Estimated by a model fitted to DFT

According to ML-estimated HSE06, the Nb_Ga-V_O pair in β-Ga2O3 has a pair binding energy for a Fermi level at mid-gap of -1.27 eV.

At the ML-HSE06 level, the N-on-P substitution and the P vacancy side by side in zinc-blende InP (F-43m) (remark: shallow levels aren't counted) shows a transition level above valence band (+3/+1) of 0.28 eV.

According to ML-estimated HSE06, a Cr_i interstitial beside a Sb atom occupying a Si site in diamond cubic Si (Fd-3m) has an energy gain upon Sb_Si(+1) + Cr_i(+1) → Sb_Si–Cr_i(+2) of -0.36 eV.

According to ML-HSE06, O at an interstitial site and a single Li atom replacing Al on neighbouring sites in alpha-Al2O3 (remark: shallow levels aren't counted) has a ε(+1/0) referenced to the valence band edge of 0.92 eV.

At the ML-HSE06 level, silicon substituting for hafnium paired with interstitial nitrogen in polar orthorhombic HfO2 (remark: shallow levels aren't counted) shows a location of ε(+2/+1) above the valence band edge of 2.23 eV.

According to estimated HSE06, the C_F-Y_Ca complex in cubic CaF2 (remark: shallow levels aren't counted) has a 0/-1 thermodynamic level (from VBM) of 5.86 eV.

At the estimated HSE06 level, Ca in place of one Ga atom paired with interstitial N in wurtzite GaN (remark: shallow levels aren't counted) shows a +1/0 charge-state transition energy above the VBM of 0.96 eV.

At the estimated HSE06 level, Be replacing a W atom paired with a N atom occupying a Se site in 2H-WSe2 (P63/mmc) shows an energy lowering upon pairing, Be_W(-2) + N_Se(-1) → Be_W–N_Se(-3) of -0.84 eV.